At the ML-r2SCAN+U level, Nd3Fe3Sc2O12 in Ia-3d (remark: 4f levels left out) shows an estimated band gap of 2.95 eV.